Estimates from a network trained on simulations for materials that may not exist

Compound; Symmetry; Theory; Volume-normalized absorption cross section of a small nanosphere in water (400–700 nm) [μm²/μm³]
LiGa2F6; P4_2/mnm; ML-r²SCAN; 3.7
Ti6AuIn2; R-3m; ML-r²SCAN; 15
Ti2NbTe6; C2/m; ML-r2SCAN+rVV10; 14
Y8V6In17Ir18Pd24; R-3m; ML-r²SCAN; 15